Neural-network predictions for real and hypothetical materials.

Crystal; Space group; Theory; Birefringence at 589 nm
BiIn₂Se₄F; Pnma; ML-r²SCAN+rVV10 shifted to the HSE06 gap; 0.38
K₂MoO₄; Pnma; ML-r²SCAN shifted to the HSE06 gap; 0.0148
Na₂PbMgBr₆; R3; ML-r²SCAN+rVV10 shifted to the HSE06 gap; 0.0232
Sr4LaScCl2O6; Cm; ML-r²SCAN+U shifted to the HSE06 gap; 0.034
Ca₃Gd₂W₂O₁₂; R3m; ML-r²SCAN+U shifted to the HSE06 gap; 0.0218
Er2Si2O7; P41212; ML-r²SCAN shifted to the HSE06 gap; 0.0176
NaH2SCl; Pmma; ML-r²SCAN+rVV10 shifted to the HSE06 gap; 0.135
C₁₈H₈Si₂S₂; P2₁/c; ML-r²SCAN+rVV10 shifted to the HSE06 gap; 0.70
Na₂Sr₂NpBr₁₀; P4̄; ML-r²SCAN+rVV10 shifted to the HSE06 gap; 0.0183
Ba4CaSi2SnO11; P4/mmm; ML-r²SCAN shifted to the HSE06 gap; 0.0157
Na₂PbIBrCl₂; I4mm; ML-r²SCAN+rVV10 shifted to the HSE06 gap; 0.128
P₁₀H₁₂BN₇O₃; P1̄; ML-r²SCAN+rVV10 shifted to the HSE06 gap; 0.155
YGe(PO₄)₂; C2/m; ML-r²SCAN shifted to the HSE06 gap; 0.070
NaCeIn₂Br₆; R3; ML-r²SCAN+U shifted to the HSE06 gap; 0.0134
Ni₂Mo(CN)₈; I4/mcm; ML-r²SCAN shifted to the HSE06 gap; 0.048
Fr₈Ca₄ZnCd₃Sb₈; Cc; ML-r²SCAN shifted to the HSE06 gap with spin–orbit coupling; 0.30